Rough figures, taken from calculations and perturbed at random

Within approximate HSE06 hybrid DFT, interstitial O in HfO2 [Pca21] (remark: the host may rearrange around O_i(+2)) is found to have a transition level (2+/0) above Ev of 1.64 eV.